The numbers that follow are not calculations or measurements: all are machine-learned estimates of what the specified method would give. Some random noise has been added.

System: the Ta2Co/Si (001) interface with germanium on a host lattice site (remark: an idealized interface); functional: estimated r2SCAN; segregation energy (minimum dopant energy over interface sites minus its energy within the semiconductor): -0.2 eV.
Estimated r2SCAN | magnesium on a host lattice site where amorphous La0.8Si0.2O1.6 meets Si (001) (remark: an idealized interface; a learned potential made the glass) | segregation energy (final minus initial energy as the dopant leaves the semiconductor interior for the best interface site) | -2.1 eV
For substitutional selenium on the Si site at the PtGe/Si (001) interface (remark: an idealized interface), we find the estimated r2SCAN bulk-to-interface segregation energy to be about -1.5 eV.
Checked the estimated r2SCAN best-site segregation energy (interface minus semiconductor interior) for substitutional selenium on the Si site at the plane of contact between amorphous Hf0.6Mg0.4O1.6 and Si (001) (remark: an idealized interface; a learned potential made the glass) and got -1.1 eV.
The estimated r2SCAN data give the minimum segregation energy (interface minus semiconductor interior, at the most favourable site) for a single oxygen interstitial at an interface site in the NiSi2/SiGe (001) stack (remark: an idealized interface) as -0.2 eV.
Q: What is the estimated r2SCAN dopant segregation energy (best interface site relative to the semiconductor interior, negative if the interface is preferred) for antimony at a site normally held by Si located at the Si (111)/TaCr2 boundary (remark: an idealized interface)? A: -0.84 eV.
